Machine-learning estimates, not calculations

Compound & System & Theory & Remark & Result \\
\hline
alpha-Al2O3 & Hf_Al-Li_Al pair & surrogate HSE06 & - & binding energy (positive if they attract) (Hf_Al(+1) + Li_Al(-2) → Hf_Al–Li_Al(-1)) 1.34 eV \\
polar orthorhombic HfO2 & 1NN complex of the Mn interstitial with substitutional Fe on the Hf site & ML-predicted HSE06 & shallow levels aren't counted & distance of the +4/+3 level below the conduction band 5.22 eV \\